Approximate values from a learned model for possibly hypothetical materials (not calculations).

compound & space group & system & functional & remark & result \\
\hline
SnH$_{12}$C$_{14}$N$_{4}$O$_{4}$ & Pmm2, #25 & - & ML-r2SCAN+rVV10 & - & electron effective mass 4.1 electron masses \\
Fe$_{3}$Pd$_{2}$ (0001) & R-3, #148 & - & ML-LDA & - & work function 4.73 eV \\
ScIr on 6H-SiC(0001) & - & - & ML-r2SCAN with HSE06 band edges & this method failed a lab check & electron barrier 1.13 eV \\
Sr$_{2}$NI(0001) with a Mo(100) overlayer & - & - & ML-r2SCAN+rVV10 with HSE06 band edges & this method failed a lab check & electron barrier 0.73 eV \\
TiMn$_{2}$ZnN$_{2}$O$_{11}$ & P1, #1 & - & ML-r2SCAN+U & - & hole mass 8.4 m_e \\
a-La$_{2}$Sr$_{2}$Te$_{5}$/single-layer WS$_{2}$ stack & - & - & ML-r2SCAN with hybrid band edges & a learned potential made the glass; this method failed a lab check & electron barrier 1.97 eV \\
Ge3Rh9Al3Si2 & P-62m & - & ML-r2SCAN & - & shear modulus 85 GPa \\
N$_{6}$P (01-12) & R-3m, #166 & from the bulk band edges & ML-HSE06 & - & ionization energy 7.66 eV \\
P63/mmc Ta2AlC(0001) on P6/mmm ScB2(10-11) & - & - & ML-r2SCAN+rVV10 & this method failed a lab check & work of separation 4.30 J/m² \\
Ca$_{2}$(Po$_{2}$S$_{5}$)(PoS$_{3}$) & P-1, #2 & Ca self-interstitial (Ca$_\text{i}$), in the growth regime where the defect forms most readily & ML-r2SCAN with HSE06 band edges & further charges may be stable & formation energy with Fermi level in mid gap 1.51 eV \\
Ti$_{2}$CrCoRu$_{2}$Al$_{2}$ & P-4m2, #115 & - & ML-r2SCAN & - & bulk modulus 180 GPa \\
Fm-3m Ag(100) on P21/m Zn3Mo2O9(001) & - & - & ML-r2SCAN+rVV10 with HSE06 band edges & this method failed a lab check & electron barrier 1.37 eV \\
Cu$_{2}$RuGa & P4/mmm, #123 & - & ML-r2SCAN & - & predicted band gap 0.00 eV \\
ZrN(100) on top of CaMoO$_{4}$(112) & - & - & ML-r2SCAN+rVV10 & this method failed a lab check & work of separation 1.47 J/m² \\
V$_{3}$Pd contact to BeTe(110) & - & - & ML-r2SCAN & - & interface energy 1.02 J/m² \\
Ti2Ni2Al & P42/mnm & (101) surface & ML-RPBE & - & adsorption energy of N by RPBE -1.76 eV \\
TiTh$_{2}$Ge$_{2}$ (0001) & P-3, #147 & - & ML-r2SCAN & - & surface energy 1.37 J/m² \\
melt-quenched amorphous Se$_{0.38}$Ge$_{0.32}$As$_{0.3}$ & - & - & ML-r2SCAN+rVV10 & a learned potential made the glass & formation energy -0.05 eV/atom \\
monolayer ZrNCl on Os(0001) & - & - & ML-r2SCAN+rVV10 with HSE06 band edges & this method failed a lab check & electron barrier 0.36 eV \\
PbBAsS$_{4}$ & P2$_{1}$, #4 & - & ML-r2SCAN & - & static dielectric constant 18.6 \\
La$_{4}$Au$_{3}$Al & Pmm2, #25 & - & ML-r2SCAN & - & plasma frequency 2.92 eV \\
ZrRh$_{2}$SnSb$_{2}$ & P-42m, #111 & - & ML-r2SCAN+rVV10 & - & plasma frequency 2.83 eV \\
Mn3Co13B2 & P6/mmm & - & ML-r2SCAN & - & predicted band gap 0.00 eV \\
InGaP$_{2}$(001) [zincblende (100)]/InP(110) & - & - & ML-r2SCAN+rVV10 with HSE06 band edges & - & valence offset (film less substrate) 0.08 eV \\